Properties predicted by machine learning (not first-principles results).

## La₂Bi₂AsPSe₂ in #164
ML-r2SCAN+rVV10 results
ρλ product along the least favorable axis: 477 ×10⁻¹⁶ Ω m²